Rough figures, taken from calculations and perturbed at random

4H-SiC [P63mc], Ti on Si's site next to a vacancy of Si; approximate HSE06 (remark: Ti_Si–v_Si(0) can rearrange into a lower defect; Ti_Si–v_Si(-1) can rearrange into a lower defect; Ti_Si–v_Si can rearrange into a lower defect); acceptor level (0/-) below E_c 1.96 eV